Estimated by a model fitted to DFT

With estimated r2SCAN+rVV10, we obtain for Cmm2 V2MoO8(010) on P-6m2 GaSe(0001) a work of separation (WoS) of 0.23 J m⁻².
Calculations on TiP2S6(100) [Fdd2] on a Cu2ZnSnS4(100) [I-4] substrate with estimated r2SCAN+rVV10 yield a work of separation (WoS) of 0.62 J m⁻².
Calculations on Fm-3m Al(110) on R-3m RbErO2(0001) with estimated r2SCAN+rVV10 (remark: this method failed a lab check: work of separation) yield a work of separation (WoS) of 0.28 J m⁻².
With estimated r2SCAN+rVV10, we obtain for Cr3C2(001) [Pnma] on a Zr3O(10-11) [R-3c] substrate a work of separation (WoS) of 3.91 J m⁻².
Calculations on Mo2C(101) covered by Mg(0001) with estimated r2SCAN+rVV10 (remark: this method has passed no lab check, and failed one on pairs that react) yield an interfacial cleavage energy of 2.63 J m⁻².
With estimated r2SCAN+rVV10, we obtain for ScB12(110) [Fm-3m] on a Na(110) [Im-3m] substrate a work of separation (WoS) of 1.73 J m⁻².
Calculations on TiGa3(001) [I4/mmm] on a ZnAs(100) [Pbca] substrate with estimated r2SCAN+rVV10 (remark: this method failed a lab check: work of separation) yield a work of separation (WoS) of 1.62 J m⁻².
Calculations on P-3m1 HfTe2(0001) on I-42d CaGeN2(110) with estimated r2SCAN+rVV10 (remark: this method failed a lab check: work of separation) yield a work of separation (WoS) of 0.42 J m⁻².
With estimated r2SCAN+rVV10, we obtain for I-43d Sc4C3(110) on Fm-3m RbH(110) a work of separation (WoS) of 1.15 J m⁻².
With estimated r2SCAN+rVV10, we obtain for Ag(111) [Fm-3m] on a ZrRu(111) [Pm-3m] substrate a work of separation (WoS) of 2.74 J m⁻².
With estimated r2SCAN+rVV10, we obtain for I4/mcm Ta5Si3(110) on Fm-3m DyH2(110) a work of separation (WoS) of 2.56 J m⁻².
Calculations on Ni3Sn4(001) [C2/m] on an AgGaSe2(101) [I-42d] substrate with estimated r2SCAN+rVV10 (remark: this method failed a lab check: work of separation) yield a work of separation (WoS) of 1 J m⁻².
With estimated r2SCAN+rVV10, we obtain for YbPd(111) [Pm-3m] on a TiSi2(001) [Fddd] substrate a work of separation (WoS) of 3.13 J m⁻².
With estimated r2SCAN+rVV10, we obtain for Fd-3m MgRh2O4(100) on Fm-3m SrSe(100) a work of separation (WoS) of 1.81 J m⁻².
Calculations on TiSi-ended Ti5Si3(10−11) covered by Fe(110) with estimated r2SCAN+rVV10 (remark: this method has passed no lab check, and failed one on pairs that react) yield an interfacial cleavage energy of 3.69 J m⁻².
Calculations on NbRuSb(100) [F-43m] on a SnF3(100) [Fm-3m] substrate with estimated r2SCAN+rVV10 yield a work of separation (WoS) of 1.15 J m⁻².
With estimated r2SCAN+rVV10, we obtain for ZrSiSe(001) [P4/nmm] on a BiOCl(001) [P4/nmm] substrate (remark: this method failed a lab check: work of separation) a work of separation (WoS) of 0.24 J m⁻².
With estimated r2SCAN+rVV10, we obtain for Au(100) [Fm-3m] on a W2B(211) [I4/mcm] substrate a work of separation (WoS) of 3.29 J m⁻².
Calculations on LaGa2(10-12) [P6/mmm] on a FeGa3(001) [P4_2/mnm] substrate with estimated r2SCAN+rVV10 (remark: this method failed a lab check: work of separation) yield a work of separation (WoS) of 2.37 J m⁻².
With estimated r2SCAN+rVV10, we obtain for Sc5Ge3(10-10) [P6_3/mcm] on a Ti3AlN(110) [Pm-3m] substrate a work of separation (WoS) of 3.43 J m⁻².
With estimated r2SCAN+rVV10, we obtain for CuAu3(110) [Pm-3m] on a Ca3AsN(100) [Pnma] substrate (remark: this method failed a lab check: work of separation) a work of separation (WoS) of 2.09 J m⁻².
Calculations on Ni3S2(10-11) [R32] on an YbIn(110) [Pm-3m] substrate with estimated r2SCAN+rVV10 yield a work of separation (WoS) of 1.85 J m⁻².
With estimated r2SCAN+rVV10, we obtain for Ag(111) [Fm-3m] on a Ti5Al2C3(0001) [R-3m] substrate a work of separation (WoS) of 3.24 J m⁻².
Calculations on Pm-3m PrB6(111) on P63/mmc Tl(0001) with estimated r2SCAN+rVV10 yield a work of separation (WoS) of 0.85 J m⁻².
Calculations on MgSiAs2(101) [I-42d] on a Ga2O3(100) [C2/m] substrate with estimated r2SCAN+rVV10 yield a work of separation (WoS) of 0.68 J m⁻².
Calculations on Ru(0001) [P6_3/mmc] on a BiOI(001) [P4/nmm] substrate with estimated r2SCAN+rVV10 (remark: this method failed a lab check: work of separation) yield a work of separation (WoS) of 0.76 J m⁻².
With estimated r2SCAN+rVV10, we obtain for Rh(111) [Fm-3m] on a Bi2Ru2O7(111) [Fd-3m] substrate a work of separation (WoS) of 2.54 J m⁻².
With estimated r2SCAN+rVV10, we obtain for Fe3Al(110) [Fm-3m] on a BAs(110) [F-43m] substrate (remark: this method failed a lab check: work of separation) a work of separation (WoS) of 2.46 J m⁻².
Calculations on LiAlGe(110) [F-43m] on a P2O5(100) [Pnma] substrate with estimated r2SCAN+rVV10 yield a work of separation (WoS) of 0.44 J m⁻².
Calculations on Pb-ended PbTiO3(100) covered by In(101) with estimated r2SCAN+rVV10 (remark: this method failed a lab check: a work of adhesion's change between two substrates) yield an interfacial cleavage energy of 0.49 J m⁻².
With estimated r2SCAN+rVV10, we obtain for ZrSi(010) [Cmcm] on a ZrMo2(111) [Fd-3m] substrate a work of separation (WoS) of 4.41 J m⁻².
With estimated r2SCAN+rVV10, we obtain for BaMg2Sb2(10-11) [P-3m1] on a Nd2O2Se(01-11) [P-3m1] substrate a work of separation (WoS) of 0.69 J m⁻².